Learned estimates of DFT results for real and hypothetical materials.

When CaLaInSn (F-43m) is calculated with ML-DFT-r2SCAN, the interband ε2 (1 eV) is 28.2.

When TlZn4InBi2 (P4/mmm, tetragonal) is calculated with ML-r2SCAN+rVV10, the interband ε2 (1 eV) is 66.

We ran ML-DFT-r2SCAN on RhPt3Ga4 (R3, rhombohedral) and found that its interband ε2 (1 eV) is 21.7.

When Ca2Pd2In (P4/mbm, tetragonal) is calculated with ML-DFT-r2SCAN, the interband ε2 (1 eV) is 34.8.

When Cr6GaSi (Pm-3, cubic) is calculated with ML-DFT-r2SCAN, the interband ε2 (1 eV) is 33.4.

We ran ML-DFT-r2SCAN on Ca3Al3Ga4Sn3 (Pmmm, orthorhombic) and found that its interband ε2 (1 eV) is 47.2.

When CaLa4Al3Pd6Au (F-43m, cubic) is calculated with ML-DFT-r2SCAN, the interband ε2 (1 eV) is 31.7.

When Ce2Mn3Au9P7 (I-4m2, tetragonal) is calculated with ML-DFT-r2SCAN, the interband ε2 (1 eV) is 21.4.

When Sm2Pd4AuCa3 (P-4m2, tetragonal) is calculated with ML-DFT-r2SCAN, the interband ε2 (1 eV) is 33.7.

When SrHfIrAs2 (I-4m2, tetragonal) is calculated with ML-DFT-r2SCAN, the interband ε2 (1 eV) is 12.2.

We ran ML-DFT-r2SCAN on Al4Cr3Ag4Ir2Rh2 (Cm, monoclinic) and found that its interband ε2 (1 eV) is 38.0.

When Sr3LaPt4 (P4/mmm, tetragonal) is calculated with ML-DFT-r2SCAN, the interband ε2 (1 eV) is 10.1.

When Al2Pd3Zn2 (C2/m) is calculated with ML-DFT-r2SCAN, the interband ε2 (1 eV) is 27.0.

We ran ML-DFT-r2SCAN on Sc5Au4In (P4/mmm) and found that its interband ε2 (1 eV) is 15.3.

We ran ML-DFT-r2SCAN on PdPt4In6 (P-6m2, hexagonal) and found that its interband ε2 (1 eV) is 32.2.

When Ca2B5C7 (Pmm2, orthorhombic) is calculated with ML-DFT-r2SCAN, the interband ε2 (1 eV) is 4.64.

We ran ML-DFT-r2SCAN on Ba4Ir2Ga3 (C2/m, monoclinic) and found that its interband ε2 (1 eV) is 26.2.

When TiRh5Mo2 (I4/mmm) is calculated with ML-DFT-r2SCAN, the interband ε2 (1 eV) is 61.

We ran ML-DFT-r2SCAN on NpTi12Zn3Au13 (I4/mmm, tetragonal) and found that its interband ε2 (1 eV) is 36.7.

When K6Cu4Ag3SnRh4 (P4/mmm) is calculated with ML-DFT-r2SCAN, the interband ε2 (1 eV) is 15.8.

We ran ML-DFT-r2SCAN on Gd2SnAl (P4mm, tetragonal) and found that its interband ε2 (1 eV) is 22.5.

When ScZrSb (I4/mmm, tetragonal) is calculated with ML-r2SCAN+rVV10, the interband ε2 (1 eV) is 23.8.

We ran ML-DFT-r2SCAN on Hf5Sn4 (P63/mcm, hexagonal) and found that its interband ε2 (1 eV) is 26.0.

When Fe3NiGe4B3 (Cmmm, orthorhombic) is calculated with ML-DFT-r2SCAN, the interband ε2 (1 eV) is 32.5.

When Y4InSbSe2 (P4mm) is calculated with ML-r2SCAN+rVV10, the interband ε2 (1 eV) is 19.0.

When Mg8AgCu2 (Immm, orthorhombic) is calculated with ML-DFT-r2SCAN, the interband ε2 (1 eV) is 29.5.

When Ca2NbSi6 (C222) is calculated with ML-DFT-r2SCAN, the interband ε2 (1 eV) is 23.8.

When W3Ru3Cd (Cm) is calculated with ML-DFT-r2SCAN, the interband ε2 (1 eV) is 40.0.

We ran ML-DFT-r2SCAN on YbRh2 (Fd-3m, cubic) and found that its interband ε2 (1 eV) is 57.

When SrPdSn (I41md, tetragonal) is calculated with ML-DFT-r2SCAN, the interband ε2 (1 eV) is 29.9.

When FeCu2Zn6 (P-3m1, trigonal) is calculated with ML-DFT-r2SCAN, the interband ε2 (1 eV) is 39.7.

When La12Cu8Ag5Mo5 (F-43m, cubic) is calculated with ML-DFT-r2SCAN, the interband ε2 (1 eV) is 47.7.